Estimates from a network trained on simulations for real and hypothetical materials (not first-principles results).

Q: What does ML-HSE give for monoclinic Rb3SF in P21/c?
A: The predicted direct band gap is 3.15 eV.

Task: estimate the ML-HSE result for monoclinic CuRuI6 in Pc.
Answer: predicted direct band gap 0.85 eV

Q: What does ML-r2SCAN+rVV10 give for triclinic Li6Nb5WOF35 in P1?
A: The predicted direct band gap is 4.26 eV.

Q: What does ML-r2SCAN+U give for monoclinic Mo2AgNiO5 in P21/c?
A: The predicted direct band gap is 0.93 eV.

Q: What does ML-HSE give for triclinic La2Sn3O9 in P-1?
A: The predicted direct band gap is 4.08 eV.

Q: What does ML-r²SCAN give for orthorhombic CeY3Te6 in Cmcm?
A: The predicted direct band gap is 0.46 eV.

Task: estimate the ML-HSE result for tetragonal BeSnS3 in I-42d.
Answer: predicted direct band gap 2.48 eV

Task: estimate the ML-HSE result for monoclinic Y2Hf3N6 in C2/m.
Answer: predicted direct band gap 1.73 eV

Task: estimate the ML-r2SCAN+U result for Ca7Cu8NiO16 in Amm2.
Answer: predicted direct band gap 1.37 eV

Task: estimate the ML-HSE result for cubic strontium yttrium oxide in Fd-3m.
Answer: predicted direct band gap 5.42 eV

Q: What does ML-HSE give for trigonal Na3InBi2S6 in P-3m1?
A: The predicted direct band gap is 2.47 eV.

Q: What does ML-HSE06+D3 give for monoclinic Bi2Zr4O11 in C2/m?
A: The predicted direct band gap is 4.13 eV.

Q: What does ML-HSE give for trigonal ZnNi3Nb2O9 in P3c1?
A: The predicted direct band gap is 4.10 eV.

Q: What does ML-r²SCAN give for orthorhombic Sr5Gd2Np2N9 in Imm2?
A: The predicted direct band gap is 0.66 eV.

Task: estimate the ML-r²SCAN result for monoclinic Cs2Cr2SnSe6 in C2/m.
Answer: predicted direct band gap 1.45 eV

Q: What does ML-HSE give for K6CaBr8 in Fm-3m?
A: The predicted direct band gap is 5.74 eV.